## Pd6CrTe [P4/mmm, no. 123]
ML-r²SCAN results
transverse wave speed cT: 1.91 km s⁻¹

## PdZrBr2NCl [R-3m, no. 166]
ML-r2SCAN+rVV10 results
transverse wave speed cT: 1.68 km s⁻¹

## PdWBaSe2 [I-4m2, no. 119]
ML-r²SCAN results
transverse wave speed cT: 1.64 km s⁻¹

## Ga3In3ScYN8 [Pm-3m, no. 221]
ML-r²SCAN results
transverse wave speed cT: 3.99 km s⁻¹

## Zn3Tm2La [P6/mmm, no. 191]
ML-r²SCAN results
transverse wave speed cT: 2.03 km s⁻¹

## Ge6Ta5Sb [C2/m, no. 12]
ML-r2SCAN+rVV10 results
transverse wave speed cT: 2.88 km s⁻¹

## Mn5VAs2 [I4/mmm, no. 139]
ML-r²SCAN results
transverse wave speed cT: 2.58 km s⁻¹

## W4Mo3La [Pmmm, no. 47]
ML-r²SCAN results
transverse wave speed cT: 2.39 km s⁻¹

## GeB3O6 [Pa-3, no. 205]
ML-r²SCAN results
transverse wave speed cT: 2.09 km s⁻¹

## MnNiZn6 [P4/mmm]
ML-r²SCAN results
transverse wave speed cT: 2.46 km s⁻¹

## Y2W3O12 [Pbcn]
ML-r²SCAN results
transverse wave speed cT: 1.96 km s⁻¹

## Ir2VLa [P4/mmm, no. 123]
ML-r²SCAN results
transverse wave speed cT: 2.14 km s⁻¹